{"formula": "monoclinic Co1 H6 O6 Pb2", "sg": "P2₁/c", "xc": "ML-r²SCAN+U and HSE06", "clamped-ion dielectric permittivity ε(∞)": 3.68}
{"formula": "CsCuNpS3", "sg": "Cmcm", "xc": "ML-r²SCAN and r²SCAN+rVV10", "clamped-ion dielectric permittivity ε(∞)": 6.02}
{"formula": "rhombohedral Ac1 In2 O6 Sc1", "sg": "R3", "xc": "ML-r2SCAN meta-GGA", "clamped-ion dielectric permittivity ε(∞)": 4.31}
{"formula": "monoclinic Li1 O12 P4 Sc1", "sg": "C2/c", "xc": "ML-HSE06 hybrid DFT", "clamped-ion dielectric permittivity ε(∞)": 2.50}
{"formula": "Bi2OSe2", "sg": "C2/m", "xc": "ML-HSE06 hybrid DFT", "clamped-ion dielectric permittivity ε(∞)": 9.7}
{"formula": "orthorhombic Be1 O4 Tl1 U1", "sg": "Pmmn", "xc": "ML-HSE06 hybrid DFT", "clamped-ion dielectric permittivity ε(∞)": 4.48}
{"formula": "trigonal As1 Hg1 P1 Se2 W1", "sg": "P3m1", "xc": "ML-r2SCAN meta-GGA", "optical dielectric constant calculated with r2SCAN": 13.6}
{"formula": "monoclinic In31 Mo1 S32 Te16", "sg": "Cm", "xc": "ML-r2SCAN meta-GGA", "optical dielectric constant calculated with r2SCAN": 6.06}